ML-DFT-r2SCAN gives Co4Bi3Sb3Pd4 (P4/mmm, tetragonal) a resistivity times mean free path along best axis of 14 ×10⁻¹⁶ Ω m². ML-DFT-r2SCAN gives La2Au2GaSi (I4_1/amd, tetragonal) a resistivity times mean free path along best axis of 18 ×10⁻¹⁶ Ω m². ML-DFT-r2SCAN gives Y2WNi4Ge3 (P-4m2, tetragonal) a resistivity times mean free path along best axis of 14 ×10⁻¹⁶ Ω m². ML-DFT-r2SCAN gives ScZr2Ru (P4mm, tetragonal) a resistivity times mean free path along best axis of 15 ×10⁻¹⁶ Ω m². ML-DFT-r2SCAN predicts that Sc6ZrPt5 (Cmmm, orthorhombic) has a resistivity times mean free path along best axis of 11 ×10⁻¹⁶ Ω m². ML-DFT-r2SCAN gives Sb2Te2S (P21/m) a resistivity times mean free path along best axis of 234 ×10⁻¹⁶ Ω m². ML-DFT-r2SCAN predicts that Sr2PtCu2 (C2/m) has a resistivity times mean free path along best axis of 19 ×10⁻¹⁶ Ω m². ML-DFT-r2SCAN predicts that Nb4SnC2Ga (P-6m2) has a resistivity times mean free path along best axis of 10 ×10⁻¹⁶ Ω m². ML-DFT-r2SCAN gives BaIn4Sn (P6/mmm, hexagonal) a resistivity times mean free path along best axis of 13 ×10⁻¹⁶ Ω m². ML-DFT-r2SCAN predicts that Mn3Al2P2 (Immm, orthorhombic) has a resistivity times mean free path along best axis of 15 ×10⁻¹⁶ Ω m². ML-DFT-r2SCAN predicts that SrRhPd3 (I4mm, tetragonal) has a resistivity times mean free path along best axis of 12 ×10⁻¹⁶ Ω m². ML-DFT-r2SCAN predicts that Sr2InAu2 (C2/m, monoclinic) has a resistivity times mean free path along best axis of 18 ×10⁻¹⁶ Ω m². ML-DFT-r2SCAN predicts that BaPd2Ge (R-3m) has a resistivity times mean free path along best axis of 9 ×10⁻¹⁶ Ω m². ML-DFT-r2SCAN predicts that CaPd2InSn (P2_1/m, monoclinic) has a resistivity times mean free path along best axis of 12 ×10⁻¹⁶ Ω m². ML-DFT-r2SCAN predicts that BaAu3Ge2 (C2/m, monoclinic) has a resistivity times mean free path along best axis of 15 ×10⁻¹⁶ Ω m². ML-DFT-r2SCAN predicts that Mg4N3 (I4/mmm) has a resistivity times mean free path along best axis of 20 ×10⁻¹⁶ Ω m². ML-DFT-r2SCAN gives VRhPd (Pmmn, orthorhombic) a resistivity times mean free path along best axis of 8 ×10⁻¹⁶ Ω m². ML-DFT-r2SCAN gives Al11Zn2Ag25 (P6_3mc, hexagonal) a resistivity times mean free path along best axis of 16 ×10⁻¹⁶ Ω m². ML-DFT-r2SCAN gives LaNi2Sn (R-3m, rhombohedral) a resistivity times mean free path along best axis of 10 ×10⁻¹⁶ Ω m². ML-DFT-r2SCAN gives Ta2SiB2Rh3 (P3_1, trigonal) a resistivity times mean free path along best axis of 18 ×10⁻¹⁶ Ω m². ML-DFT-r2SCAN gives Yb2Ta7C8 (P-3m1, trigonal) a resistivity times mean free path along best axis of 17 ×10⁻¹⁶ Ω m². ML-DFT-r2SCAN predicts that Er2Zn19In7Pd6 (P3m1) has a resistivity times mean free path along best axis of 14 ×10⁻¹⁶ Ω m². ML-DFT-r2SCAN gives Ca2TiIr4Ge3 (P-4m2, tetragonal) a resistivity times mean free path along best axis of 17 ×10⁻¹⁶ Ω m². ML-DFT-r2SCAN predicts that Ni2InSi (Pmmn, orthorhombic) has a resistivity times mean free path along best axis of 9 ×10⁻¹⁶ Ω m². ML-DFT-r2SCAN gives Ni2SnSi (Pmmn, orthorhombic) a resistivity times mean free path along best axis of 9 ×10⁻¹⁶ Ω m². ML-DFT-r2SCAN predicts that Ba2Pd6InSb (P3m1, trigonal) has a resistivity times mean free path along best axis of 29 ×10⁻¹⁶ Ω m². ML-DFT-r2SCAN gives Ni2Mo3Co4 (P-3m1) a resistivity times mean free path along best axis of 14 ×10⁻¹⁶ Ω m². ML-DFT-r2SCAN predicts that TmNiGa2 (Cmcm) has a resistivity times mean free path along best axis of 12 ×10⁻¹⁶ Ω m². ML-DFT-r2SCAN predicts that Zn5In20Ni2Pt3 (P4/nmm) has a resistivity times mean free path along best axis of 13 ×10⁻¹⁶ Ω m². ML-DFT-r2SCAN predicts that Sr3Zr24Zn7Pd2 (P4/mmm, tetragonal) has a resistivity times mean free path along best axis of 17 ×10⁻¹⁶ Ω m². ML-DFT-r2SCAN gives MgRhIrO6 (P-31c, trigonal) a resistivity times mean free path along best axis of 30 ×10⁻¹⁶ Ω m². ML-DFT-r2SCAN gives Sc6SbRh5 (Cmmm, orthorhombic) a resistivity times mean free path along best axis of 19 ×10⁻¹⁶ Ω m².